Machine-learning estimates, not calculations

NbSb2(001)/Ag(110) junction by estimated r²SCAN+rVV10 => separation work 1.89 J m-2
Lu(0001)/Fe3Al2Si4(001) junction by estimated r²SCAN+rVV10 => separation work 3.87 J m-2
Ibam Ba2ZnSb2(010) on I222 Ag2BaSnS4(001) by estimated r²SCAN+rVV10 => separation work 0.71 J m-2
ScGe(001)/Ti2O(0001) junction by estimated r²SCAN+rVV10 => separation work 3.25 J m-2
In(001)/CaF2(111) junction by estimated r²SCAN+rVV10 (remark: this method failed a lab check: work of separation) => separation work 0.28 J m-2
In(001)/PtSi(101) junction by estimated r²SCAN+rVV10 => separation work 1.95 J m-2
Ta2C(0001)/rhombohedral Al2O3(0001) junction by estimated r²SCAN+rVV10 (remark: this method failed a lab check: work of separation) => separation work 1.55 J m-2
Pt(111)/MgAu(110) junction by estimated r²SCAN+rVV10 => separation work 3.1 J m-2
P6/mmm NbB2(0001) on Pm-3m LuMg(100) by estimated r²SCAN+rVV10 => separation work 4.59 J m-2
I4/m Zr5Te4(100) on P21/c Pd7Se2(001) by estimated r²SCAN+rVV10 => separation work 2.22 J m-2
R-3c PrAlO3(11-20) on I-42d CuGaS2(110) by estimated r²SCAN+rVV10 => separation work 1.27 J m-2
R-3m CuAlO2(11-20) on Fm-3m CaTe(100) by estimated r²SCAN+rVV10 => separation work 1.08 J m-2
ScPdSb(110)/Cu3VS4(110) junction by estimated r²SCAN+rVV10 => separation work 1.39 J m-2
YB4(100)/GaAs(111)A junction by estimated r²SCAN+rVV10 (remark: this method failed a lab check: work of separation) => separation work 2.24 J m-2
Rb2TeCl6(110)/SrZrN2(10-14) junction by estimated r²SCAN+rVV10 => separation work 0.76 J m-2
Pca21 CoAsS(100) on F-43m ZnS(100) by estimated r²SCAN+rVV10 => separation work 0.74 J m-2